None of the values below was calculated or measured; each is a machine-learned estimate of what the named method would yield. Some random noise has been added.

When an interface between Zn and SiGe(110) containing an extra Zn atom between lattice sites (remark: an idealized interface) is treated with estimated DFT (r2SCAN), the interfacial segregation energy is -2.2 eV.
The predicted association energy for neutral defects (energy cost of separating the pair) for the ($\mathrm{Al_{i}}$–$\mathrm{N_{i}}$) defect complex in zinc-blende Si$_{0.5}$Ge$_{0.5}$ (compositionally ordered alloy), using estimated hybrid DFT (HSE06), is about 2.8 eV.
In this work, the E_bind (neutral pair from neutral constituents, energy cost of separating the pair) for substitutional vanadium next to an interstitial manganese atom in α-Ge at the estimated hybrid DFT (HSE06) level is about 2.0 eV.
With the estimated hybrid DFT (HSE06) functional, the interstitial-to-cluster binding energy for the Ti interstitial trapped by a vacancy whose nearest neighbours include four S in diamond cubic silicon (remark: all defects neutral) works out to 1.0 eV.
With exchange and correlation described by estimated hybrid DFT (HSE06), the E_bind (neutral defects, isolated defects minus complex) for vanadium substituting for Zn next to Bi substituting for O in wurtzite zinc oxide (P63mc, No. 186) is about 1.8 eV.
